Students should remember that CoNb0.52Ta1.48O6 (P42/mnm) has an ML-estimated unit-cell parameter c of 10.26 Å.